Estimates, from a fitted model

# ML-estimated static dielectric constant; ML-estimated total thermal conductivity [W/(m K)]
Ce1 O6 Pt1 S1 | 9.9 3.46
Ca1 O4 Tb2 | 21.0 2.01
Fe1 O6 Ta1 Ti1 (space group P42/mnm, No. 136) | 42.2 4.13
Gd1 Ge1 Li1 O4 | 11.3 3.68
Co1 O6 Ta1 Y1 | 19.2 3.02
Ca3CeB11ClO23 | 7.3 5.0
Cu1 Nb2 O8 Ti1 | 32.3 2.00
Ba1 Cd1 O6 Ti1 Zr1 | 98 1.78
La2 O4 Zn1 | 26.4 2.71
LaMoO3 | 21.3 4.98
Sn3La2(CsO3)5 | 13.0 1.55
BaTi0.2Sn0.8O3 | 25.0 3.69
Br1 H3 O1 | 6.6 1.39
Ba4Ta2WO12 | 25.7 1.45
La0.85Ce0.15P | 33.6 1.67
O6 Pt1 Re1 Te1 | 12.7 2.90